Read every value below as a machine-learned estimate of what the stated method would give, not as a calculation or measurement. Some random noise has been added.

In ML-estimated HSE06, the binding energy of the added interstitial associated with a cluster of two Ge substituted next to a vacancy in Si with an interstitial Ag atom attached (remark: all defects neutral) is about 4.24 eV.
We consider the defect in elemental silicon-I made by adding Cu at an interstitial site to the dopant-decorated vacancy N4V, for which the ML-estimated HSE06 trap binding energy (last interstitial only, all species neutral, positive if trapped) is about 0.6 eV.
For the H-P pair (H_i–P_Be) in bromellite (BeO), the binding energy E_b (neutral defects, positive if bound) expected from ML-estimated HSE06 is 2.1 eV.
Within the ML-estimated HSE06 approximation, the binding energy (positive if they attract) (between neutral defects) for the Si$_\text{O}$-Cr$_\text{i}$ complex in anatase titanium(IV) oxide takes the value 1.17 eV.
Method: ML-estimated HSE06; property: pairing energy for neutral pair from neutral constituents (isolated defects minus complex); structure: V_{O}–Y_{La} in A-La₂O₃; value: 0.6 eV.
According to ML-estimated HSE06, the capture energy (drop in energy on adding one neutral interstitial to the neutral cluster) for interstitial Cl added to a single Te3V defect in diamond cubic Si (Fd-3m) equals 2.8 eV.
The ML-estimated r2SCAN value of the interface segregation energy for one Pt atom in an interstitial position at the interface of amorphous TiZrO4 on germanium(001) (remark: an idealized interface; a learned potential made the glass) is -1.59 eV.
